Predictions of a model fitted to DFT for real and hypothetical materials (not first-principles results).

Calculations on amorphous Ni53La27P20 oxide with ML-r²SCAN (remark: a learned potential made the glass) yield a static relative permittivity ε_r of 14.0.
With ML-r²SCAN, we obtain for amorphous Nb39La32Ta29 oxide (remark: a learned potential made the glass) a static relative permittivity ε_r of 21.2.
With ML-r²SCAN, we obtain for amorphous Mg41Te35S24 (remark: a learned potential made the glass) a static relative permittivity ε_r of 13.5.
Calculations on amorphous TeO2-Sc2O3 (molar ratio 88.3:11.7) with ML-r²SCAN (remark: a learned potential made the glass) yield a static relative permittivity ε_r of 19.1.
Calculations on amorphous Ga33As26Se41 with ML-r²SCAN (remark: a learned potential made the glass) yield a static relative permittivity ε_r of 12.8.
Calculations on amorphous Y2O3-Nb2O5-SnO2 (molar ratio 42.9:35.7:21.4) with ML-r²SCAN (remark: a learned potential made the glass) yield a static relative permittivity ε_r of 20.3.
With ML-r²SCAN, we obtain for amorphous ZrO2-TiO2 (48 mol% TiO2, balance ZrO2) (remark: a learned potential made the glass) a static relative permittivity ε_r of 26.6.
Calculations on amorphous Ge25Te51Se24 with ML-r²SCAN (remark: a learned potential made the glass) yield a static relative permittivity ε_r of 18.2.
Calculations on amorphous Hf49Au46Ga5 oxide with ML-r²SCAN (remark: a learned potential made the glass) yield a static relative permittivity ε_r of 17.7.
With ML-r²SCAN, we obtain for amorphous Al78Si20Fe2 oxide (remark: a learned potential made the glass) a static relative permittivity ε_r of 7.6.
With ML-r²SCAN, we obtain for amorphous Hf29Nb25Ti24Ta22 oxide (remark: a learned potential made the glass) a static relative permittivity ε_r of 21.3.
With ML-r²SCAN, we obtain for amorphous Se71Ti24Sb5 (remark: a learned potential made the glass) a static relative permittivity ε_r of 19.5.
Calculations on amorphous Hf0.62Si0.38O1.63N0.24 with ML-r²SCAN (remark: a learned potential made the glass) yield a static relative permittivity ε_r of 13.0.
Calculations on amorphous Te40Al31As29 with ML-r²SCAN (remark: a learned potential made the glass) yield a static relative permittivity ε_r of 14.6.
With ML-r²SCAN, we obtain for amorphous Si59P31B10 oxide (remark: a learned potential made the glass) a static relative permittivity ε_r of 4.10.
Calculations on amorphous GeO2-SnO2-SiO2-TeO2 (30 mol% SnO2, 16 mol% SiO2 and 12 mol% TeO2, balance GeO2) with ML-r²SCAN (remark: a learned potential made the glass) yield a static relative permittivity ε_r of 9.0.
Calculations on amorphous S48Se41Hf11 with ML-r²SCAN (remark: a learned potential made the glass) yield a static relative permittivity ε_r of 8.4.
Calculations on amorphous SnO2-TiO2-WO3 (molar ratio 50:33:17) with ML-r²SCAN (remark: a learned potential made the glass) yield a static relative permittivity ε_r of 17.0.
With ML-r²SCAN, we obtain for amorphous Zr45Si36Al19 oxynitride with 28% N (remark: a learned potential made the glass) a static relative permittivity ε_r of 14.5.
With ML-r²SCAN, we obtain for amorphous SiO2-BaO-B2O3 (molar ratio 50.6:37.1:12.4) (remark: a learned potential made the glass) a static relative permittivity ε_r of 8.2.
Calculations on amorphous Al0.94Zr0.06O0.66N0.58 with ML-r²SCAN (remark: a learned potential made the glass) yield a static relative permittivity ε_r of 10.4.
With ML-r²SCAN, we obtain for amorphous Ba58Al42 oxide (remark: a learned potential made the glass) a static relative permittivity ε_r of 13.5.
Calculations on amorphous Hf0.84Nb0.16O1.54N0.36 with ML-r²SCAN (remark: a learned potential made the glass) yield a static relative permittivity ε_r of 22.7.
With ML-r²SCAN, we obtain for amorphous SiO2-B2O3-P2O5 (molar ratio 72.6:22.9:4.5) (remark: a learned potential made the glass) a static relative permittivity ε_r of 3.71.
With ML-r²SCAN, we obtain for amorphous SiO2-CaO (molar ratio 97:3) (remark: a learned potential made the glass) a static relative permittivity ε_r of 4.07.
With ML-r²SCAN, we obtain for amorphous Hf0.68Si0.32O1.85N0.1 (remark: a learned potential made the glass) a static relative permittivity ε_r of 13.2.
With ML-r²SCAN, we obtain for amorphous B38Ni31Hf26La5 oxide (remark: a learned potential made the glass) a static relative permittivity ε_r of 11.4.
Calculations on amorphous Si67B33 oxynitride with 60% N with ML-r²SCAN (remark: a learned potential made the glass) yield a static relative permittivity ε_r of 5.89.
With ML-r²SCAN, we obtain for amorphous Ta2O5-SrO (molar ratio 49.3:50.7) (remark: a learned potential made the glass) a static relative permittivity ε_r of 15.5.
Calculations on amorphous SiO2-BaO-P2O5 (molar ratio 55.2:34.3:10.5) with ML-r²SCAN (remark: a learned potential made the glass) yield a static relative permittivity ε_r of 7.7.
With ML-r²SCAN, we obtain for amorphous SnO2-Ga2O3-In2O3 (23.8 mol% Ga2O3 and 8.6 mol% In2O3, balance SnO2) (remark: a learned potential made the glass) a static relative permittivity ε_r of 13.9.
With ML-r²SCAN, we obtain for amorphous P2O5-La2O3-Al2O3-ZrO2 (molar ratio 45.8:29.9:11.2:13.1) (remark: a learned potential made the glass) a static relative permittivity ε_r of 11.0.